Rough figures, taken from calculations and perturbed at random.

Our approximate r²SCAN (VASP, relaxed) estimate of the segregation energy relative to the bulk for Al in a film-side void at the interface of amorphous Ti₀.₅₀(Si,Ge)0.50 on Si₀.₅Ge₀.₅ (sample 12, site 2, coordinated by 4 Ge and 2 Si) is -1.21 eV.
The value we adopt for the approximate r2SCAN meta-GGA (+1/0) donor level above the valence band of a titanium–zinc defect pair (TiIn–ZnIn) in bixbyite indium sesquioxide (Ia3̄) is about 0.6 eV.
For a system consisting of Si on Hf's site next to Y on Hf's site in HfSiO4 (I41/amd), the approximate PBE0 pairing energy for (Si_Hf–Y_Hf)⁻² from Si_Hf⁻¹ + Y_Hf⁻¹ (positive if bound) is about -0.11 eV.
Approximate r²SCAN+rVV10 with HSE06 band edges E_v(film) - E_v(substrate) for a tetragonal GeO₂(101)/orthorhombic LaAsTe(100) stack: about -3.91 eV.
In approximate r²SCAN+rVV10, the unrelaxed W_sep associated with monolayer MoTe2 on Td-WTe2 is about 0.05 J m⁻².
Within the approximate r²SCAN+rVV10 approximation, the interface separation energy for Au(001) bonded to K-terminated KMgF₃(001) (remark: this method failed a lab check: a work of adhesion's change between two substrates) takes the value 0.26 J m⁻².
Estimated segregation energy relative to the bulk for interstitial B in the amorphous film of an a-Hf₀.₅₀Si₀.₅₀/Si contact (site 2, 3 Hf and 5 Si neighbors, sample 3) (approximate HSE06+SOC): about -0.16 eV.
Question: For a cubic VFeSb(110)/orthorhombic Zn₂SnO₄(001) [spinel (100)] stack, what is the E_c(film) - E_c(substrate) in approximate r²SCAN+rVV10 with HSE06 band edges? Answer: 1.2 eV.
In the approximate HSE06 hybrid DFT description of Na migration by the interstitial mechanism in GeO2 (P3121, α-quartz, charge +1) (remark: 1 of the search's elastic bands or relaxations gave no result, which could hide a lower path), the E_m along [0 0 1] is 0.1 eV.
The work of separation per unit area obtained with approximate r²SCAN+rVV10 for the cubic Laves phase YRh₂(110)/cubic La₂Hf₂O₇(110) interface (remark: this method failed a lab check: work of separation) is 1.06 J m⁻².
For reference, the approximate HSE06 hybrid DFT (+1/0) donor level above the valence band for an aluminum–hydrogen defect pair (Al_Si–Hᵢ) in α-quartz silicon dioxide is about 0.31 eV.
